Formula & Symmetry & Functional & Static dielectric constant ε_0 \\
\hline
Sc2Se2O7 & P2/c & ML-r2SCAN & 12 \\
Ba₈Sr₂HfSn₂₂O₃₄ & Pm, #6 & ML-r2SCAN & 16 \\
SrSb₂F₁₂ & P-1, #2 & ML-r2SCAN and r2SCAN+rVV10 & 5.9 \\
La₃NiInS₇ & P6₃, #173 & ML-r2SCAN & 17 \\
MnTiWO₆ & P-31c, #163 & ML-r2SCAN+U and HSE06 & 31 \\
CuCrIrO6 & Cc & ML-r2SCAN & 29 \\
AgH₂PO₃ & Pna2₁, #33 & ML-r2SCAN & 6.2 \\
NbAuTe₂ & P3m1, #156 & ML-r2SCANh & 21 \\
Nb₂AgN₃O₉ & P2₁/c, #14 & ML-r2SCAN & 15 \\
SiO & Imm2 & ML-r2SCAN & 7 \\
SrHfN₂ & R-3m, #166 & ML-r2SCAN & 109 \\
Sr₇La₄Nb₃AlO₂₂ & R3m, #160 & ML-r2SCAN & 35 \\
Y₃Fe₂Ga₃O₁₂ garnet & - & ML-r2SCAN+U and HSE06 & 14 \\
Lu₂TiO₅ & Pnma, #62 & ML-r2SCANh & 15 \\
KNa₇TaV₇S₁₆ & P6₃/mmc, #194 & ML-r2SCAN+rVV10, with PBEsol+U's ε∞ & 16 \\
Sc₄N₂Se₂S & C2/m, #12 & ML-r2SCAN & 19 \\
iron orthotantalate & P2/c, #13 & ML-r2SCAN+U, with HSE06's ε∞ & 27 \\
monoclinic LiV₂(PO₄)₃ & - & ML-r2SCAN+U and HSE06 & 10 \\
Rb₂SnO₂ & P2₁2₁2₁, #19 & ML-r2SCAN & 8 \\
strontium monoselenide & P6₃/mmc, #194 & ML-r2SCAN & 11 \\
AgMgVO₄ & Cmcm, #63 & ML-r2SCAN & 12 \\
yttrium oxide sulfide & P-3m1, #164 & ML-r2SCAN & 13 \\
Mg₇NiMn₆O₁₄ & R-3, #148 & ML-r2SCAN and HSE06 & 14 \\
Rb2HfF6 & P-3m1 & ML-r2SCAN and HSE06 & 8 \\